## Ni23B6 [Fm-3m], (111) surface
an ML model of the study of adsorption in HSE06 (starting from r²SCAN's structures) results
N adsorption energy (HSE06): -0.5 eV

## a-Ge0.59Hf0.41Ox
ML-r²SCAN+rVV10 results
remark: a learned potential made the glass
mass density (ρ): 6.1 g cm⁻³

## monolayer SnS2 on Cu(111)
ML-r²SCAN+rVV10 results
work of adhesion W_adh for rigid separation: 2.0 J/m2

## SrxPb1−xHfO3 (x = 0.5)/KTaxNb1−xO3 (x = 0.75), coherently strained to (001)-oriented PbZr0.75Sn0.25O3
an ML model of a dielectric-dependent hybrid + SOC results
remark: this method failed a lab check
ΔEv (Sr0.5Pb0.5HfO3 relative to KTa0.75Nb0.25O3): 0.6 eV

## amorphous titanium silicon oxynitride (Ti0.66Si0.34O1.085N0.61)
ML-r²SCAN results
remark: a learned potential made the glass
estimated Eg (with band tails): 1.9 eV

## BeZrN2 [P3m1]
ML-r²SCAN results
electronic dielectric constant: 7.3

## amorphous boron aluminum silicon oxynitride (B0.48Al0.34Si0.18O0.88N0.474)
ML-r²SCAN with HSE06's shift results
remark: a learned potential made the glass; this method failed a lab check
estimated Tauc bandgap Eg: 5.3 eV

## P42/nmc Nb4O5(100) on Fm-3m SrO(100), fit 2
ML-r²SCAN+rVV10 results
remark: this method failed a lab check
work of separation W_sep: 1.5 J/m2

## Cu3InO (100) [Pm-3m]
ML-r²SCAN results
surface formation energy: 0.8 J/m2

## Na2ZnPbSn4 [Cc]
ML-r²SCAN results
estimated E_gap: 0.3 eV

## SrCaHo4Te8 [P21]
ML-r²SCAN results
remark: 4f levels left out
estimated E_gap: 1.2 eV

## amorphous silicon tantalum oxynitride (Si0.82Ta0.18O1.296N0.529)
ML-r²SCAN results
remark: a learned potential made the glass
estimated Eg (with band tails): 2.4 eV

## R-3 MgTiO3(0001) on F-43m CdTe(111)B
ML-r²SCAN+rVV10 with HSE06 band edges results
ΔEv (MgTiO3 relative to CdTe): -2.4 eV

## FeAs4 [C2/m]
ML-r²SCAN results
r2SCAN electronic dielectric constant: 21

## RbErS2(10-14) deposited on hexagonal BN(0001)
ML-r²SCAN+rVV10 results
remark: this method failed a lab check
work of separation W_sep: 0.3 J/m2

## InP/Hg0.125Zn0.875S0.375Te0.625, coherently strained to (110)-oriented InAs0.3125P0.6875
ML-HSE06 + SOC results
remark: this method failed a lab check
ΔEc (Hg0.125Zn0.875S0.375Te0.625 relative to InP): 0.3 eV

## LiMg2GaS4 [I-4]
ML-r²SCAN+rVV10 results
enthalpy of formation: -1.4 eV atom⁻¹

## Pt3Si/ZnTe(001) contact
ML-r²SCAN results
interfacial energy σ: 0.8 J/m2

## Ba3Co4O9 (010) [P-1]
ML-r²SCAN results
surface formation energy: 0.6 J/m2

## SrCu2Pd [Cmcm]
ML-r²SCAN results
estimated E_gap: 0.0 eV

## a-Ge0.36S0.3Te0.21Sb0.13
ML-r²SCAN with HSE06's shift results
remark: a learned potential made the glass; this method failed a lab check
estimated Tauc bandgap Eg: 0.7 eV

## BaNi2Ga [R-3m]
ML-r²SCAN results
ωp: 4.3 eV

## Ca2ZrTiSi2O10 [P-1], Rh_Si defect
ML-HSE results
remark: further charges may be stable
(1+/0) level relative to the valence band maximum: 1.9 eV

## Hf(0001)–phosphorene monolayer interface
ML-r²SCAN+rVV10 with HSE06 band edges results
remark: this method failed a lab check
n-SBH: 0.8 eV

## Y6Sc3Mo2N13 [P213]
ML-TASK results
estimated E_gap: 2.1 eV

## BaY2O2(P2O7)2 [P21/c], at 300 K
ML-r²SCAN+U results
lattice thermal conductivity κ_pure of isotopically pure material: 1.0 W m⁻¹ K⁻¹

## film of Pd(001) on MoSi-terminated W5Si3-structured Mo5Si3(110)
ML-r²SCAN+rVV10 results
remark: this method failed a lab check
work of separation W_sep: 4.7 J/m2

## Co3Ni2Ir3 (131) [C2/m]
ML-r²SCAN+rVV10 results
electron work function: 5.3 eV

## BaCa2ZnGe8Rh9 [I4mm]
ML-r²SCAN results
ωp: 3.2 eV

## amorphous ErScO3 gate dielectric on Si
ML-r²SCAN with hybrid band edges results
remark: a learned potential made the glass; this method failed a lab check; 4f levels left out
ΔEc (ErScO3 relative to Si): 1.7 eV

## Fr2Ga3CuSe8 [P1]
ML-r²SCAN+rVV10 results
effective hole mass: 2.8 m_e

## NbPd6Cu5 [Cmmm]
ML-r²SCAN results
incompressibility: 181 GPa